Surrogate-model predictions

ML-r2SCAN+rVV10 gives Pmmn Cu3Al(021) on P6/mmm YB2(10-10) an ideal work of separation of 3.5 J m⁻².
ML-r2SCAN+rVV10 predicts that an orthorhombic HfSi₂(010)/hexagonal La(0001) junction has an ideal work of separation of 2.9 J m⁻².
ML-r2SCAN+rVV10 predicts that an orthorhombic AuSn₄(110)/rhombohedral PtTe(0001) junction has an ideal work of separation of 0.6 J m⁻².
ML-r2SCAN+rVV10 predicts that an orthorhombic BaAg₂(011)/tetragonal CuInSe₂(101) junction (remark: this method failed a lab check: work of separation) has an ideal work of separation of 1.2 J m⁻².
ML-r2SCAN+rVV10 predicts that an orthorhombic YSi(111)/tetragonal NiF₂(100) junction (remark: this method failed a lab check: work of separation) has an ideal work of separation of 1 J m⁻².
ML-r2SCAN+rVV10 predicts that P63/mmc TaS2(0001) on C2/m Al2O3(100) (remark: this method failed a lab check: work of separation) has an ideal work of separation of 0.4 J m⁻².
ML-r2SCAN+rVV10 gives a trigonal La₂O₃(0001)/trigonal CaMg₂Bi₂(0001) junction an ideal work of separation of 1.2 J m⁻².
ML-r2SCAN+rVV10 gives Fm-3m Rh2P(111) on Fm-3m LaMg3(111) an ideal work of separation of 3.1 J m⁻².